Surrogate-model predictions

Pm-3m MgPd (110) deposited on P4/nmm LaOCl (001) by estimated r2SCAN+rVV10 (remark: this method failed a lab check: work of separation) -> W$_{sep}$ 0.39 J m-2
Fdd2 PtF$_4$ (100) deposited on Fd-3m Ge (100) by estimated r2SCAN+rVV10 -> W$_{sep}$ 2.29 J m-2
P6$_3$/mmc Ta$_2$AlC (0001) deposited on Im-3m Li (100) by estimated r2SCAN+rVV10 -> W$_{sep}$ 2.41 J m-2
Cmcm TiSi$_2$ (010) deposited on P-43m Cu$_3$TaS$_4$ (100) by estimated r2SCAN+rVV10 (remark: this method failed a lab check: work of separation) -> W$_{sep}$ 1.51 J m-2
Pm-3n V3Sb(110) on I4/mmm Sr4As2O(001) by estimated r2SCAN+rVV10 (remark: this method failed a lab check: work of separation) -> W$_{sep}$ 1.79 J m-2
C2/m Ni3Sn4(001) on I-4 Ni3P(100) by estimated r2SCAN+rVV10 -> W$_{sep}$ 2.8 J m-2
Pm-3m PdCu$_3$ (110) deposited on Ia-3 Dy$_2$O$_3$ (110) by estimated r2SCAN+rVV10 (remark: this method failed a lab check: work of separation) -> W$_{sep}$ 1.71 J m-2
R-3m Sb (0001) deposited on Pm-3m LaB$_6$ (111) by estimated r2SCAN+rVV10 -> W$_{sep}$ 0.62 J m-2
I-4 ZnIn2Se4(100) on I-4 ZnGa2Te4(100) by estimated r2SCAN+rVV10 -> W$_{sep}$ 0.83 J m-2
P63/mmc Mg(10-10) on C2/m CuAl(10-1) by estimated r2SCAN+rVV10 -> W$_{sep}$ 1.84 J m-2
Pm-3m ThTe (110) deposited on Cmcm CaAg (001) by estimated r2SCAN+rVV10 -> W$_{sep}$ 1.53 J m-2
P6/mmm TaB$_2$ (10-11) deposited on Cmc2$_1$ MoP$_2$ (010) by estimated r2SCAN+rVV10 -> W$_{sep}$ 1.59 J m-2
Fm-3m LaTe (100) deposited on Pm-3m TmIn$_3$ (100) by estimated r2SCAN+rVV10 -> W$_{sep}$ 1.64 J m-2
P4mm BaTiO3(110) on P-4m2 Si3Ge(112) [diamond structure (110)] by estimated r2SCAN+rVV10 -> W$_{sep}$ 1.97 J m-2
ZrO$_2$ (210) (polar orthorhombic hafnia type)–Ru (0001) interface by estimated r2SCAN+rVV10 (remark: this method failed a lab check: a work of adhesion's change between two substrates) -> W$_{sep}$ 1.37 J m-2
Fm-3m Pt (100) deposited on Im-3m K (110) by estimated r2SCAN+rVV10 -> W$_{sep}$ 1.75 J m-2
P6/mmm YCu$_5$ (0001) deposited on Cmcm NbB (001) by estimated r2SCAN+rVV10 -> W$_{sep}$ 3.6 J m-2
P2$_1$/m TaSe$_3$ (10-1) deposited on Im-3m Ta (110) by estimated r2SCAN+rVV10 -> W$_{sep}$ 2.59 J m-2
P2$_1$ Te$_2$O$_5$ (001) deposited on C2/c Nb$_2$O$_5$ (100) by estimated r2SCAN+rVV10 -> W$_{sep}$ 1.08 J m-2
P4$_2$/ncm AuI (001) deposited on Fd-3m Si (100) by estimated r2SCAN+rVV10 -> W$_{sep}$ 0.69 J m-2
Fm-3m YSe (100) deposited on P6$_3$/mmc MoSe$_2$ (0001) by estimated r2SCAN+rVV10 (remark: this method failed a lab check: work of separation) -> W$_{sep}$ 0.64 J m-2
I4/mmm In (001) deposited on Amm2 BaTiO$_3$ (100) by estimated r2SCAN+rVV10 (remark: this method failed a lab check: work of separation) -> W$_{sep}$ 0.7 J m-2
Fd-3m HfW$_2$ (111) deposited on I4/mcm Zr$_2$Ni (110) by estimated r2SCAN+rVV10 -> W$_{sep}$ 5.78 J m-2
R-3m PdCoO2(01-12) on Pnnm OsAs2(010) by estimated r2SCAN+rVV10 (remark: this method failed a lab check: work of separation) -> W$_{sep}$ 1.54 J m-2